Estimated by a model fitted to DFT

formula & method & remark & work of separation [J/m²] \\
\hline
cubic VN(100)/tetragonal Mo₃B₂(201) junction & ML-r2SCAN+rVV10 & - & 2.67 \\
Fm-3m Ca(110) on Cmce BaSiN2(010) & ML-r2SCAN+rVV10 & this method failed a lab check: work of separation & 0.55 \\